Machine-learning estimates, not calculations

Q: What does ML-predicted r²SCAN+rVV10 give for polar orthorhombic ZrO$_{2}$(100) with a NbAs(001) overlayer (remark: this method failed a lab check: work of separation)?
A: The W$_{sep}$ is 2.31 J/m².

Q: What does ML-predicted r²SCAN+rVV10 give for R-3m RbErS2(10-14) on Fm-3m Li2Te(111)?
A: The W$_{sep}$ is 0.59 J/m².